Machine-learning estimates, not calculations

Li(100) (Im-3m) on YbIn(111) (Pm-3m)
functional: surrogate r2SCAN+rVV10
work of separation: 1.71 J/m²